Within ML-r2SCAN+rVV10, a Mg(0001) (P6_3/mmc)/BaTiO3(100) (P4mm) junction (remark: this method failed a lab check) is found to have a work of separation per unit area of 1.44 J/m2.
Within ML-r2SCAN+rVV10, a Nb(100) (Im-3m)/BaTiO3(11-20) (R3m) junction (remark: this method failed a lab check) is found to have a work of separation per unit area of 2.07 J/m2.
an AlSb(110) (F-43m)/C(111) (Fd-3m) junction was studied in ML-r2SCAN+rVV10 (remark: this method failed a lab check), where its work of separation per unit area equals 3.32 J/m2.
Fm-3m TbN(100) on P63/mmc Ti(0001) was studied in ML-r2SCAN+rVV10 (remark: this method failed a lab check), where its work of separation per unit area equals 2.57 J/m2.
a BN(0001) (P6_3/mmc)/SrCaSi(100) (Pnma) junction was studied in ML-r2SCAN+rVV10 (remark: this method failed a lab check), where its work of separation per unit area equals 0.30 J/m2.
Within ML-r2SCAN+rVV10, R-3c Al2O3(11-23) on Fd-3m C(110), fit 2 (remark: this method failed a lab check) is found to have a work of separation per unit area of 1.32 J/m2.
a CaPtF6(01-12) (R-3)/HfO2(001) (Pbca) junction was studied in ML-r2SCAN+rVV10 (remark: this method failed a lab check), where its work of separation per unit area equals 1.13 J/m2.
C2/c Ta2O5(100) on P21/m V2O5(001) was studied in ML-r2SCAN+rVV10 (remark: this method failed a lab check), where its work of separation per unit area equals 0.39 J/m2.
Within ML-r2SCAN+rVV10, an InGaO3(0001) (P6_3/mmc)/Hf2Ge(211) (I4/mcm) junction (remark: this method failed a lab check) is found to have a work of separation per unit area of 3.31 J/m2.
P-3m1 Sb2Te(0001) on P6/mmm NdGa2(10-11) was studied in ML-r2SCAN+rVV10 (remark: this method failed a lab check), where its work of separation per unit area equals 1.02 J/m2.
P63/mcm Zr5Ge3(0001) on Fd-3m ZnGa2O4(100) was studied in ML-r2SCAN+rVV10 (remark: this method failed a lab check), where its work of separation per unit area equals 3.85 J/m2.
P63/mmc LaSeF(10-10) on Cc Ga2Se3(010) was studied in ML-r2SCAN+rVV10 (remark: this method failed a lab check), where its work of separation per unit area equals 0.58 J/m2.
a Na(110) (Im-3m)/La2Zr2O7(110) (Fd-3m) junction was studied in ML-r2SCAN+rVV10 (remark: this method failed a lab check), where its work of separation per unit area equals 0.47 J/m2.
Within ML-r2SCAN+rVV10, a Na2O(110) (Fm-3m)/YCuS2(001) (Pnma) junction (remark: this method failed a lab check) is found to have a work of separation per unit area of 1.00 J/m2.
a CdSe(110) (F-43m)/SrF2(110) (Fm-3m) junction was studied in ML-r2SCAN+rVV10 (remark: this method failed a lab check), where its work of separation per unit area equals 0.45 J/m2.
a Ga(001) (Cmce)/Au(110) (Fm-3m) junction, lattice match 2 was studied in ML-r2SCAN+rVV10 (remark: this method failed a lab check), where its work of separation per unit area equals 2.20 J/m2.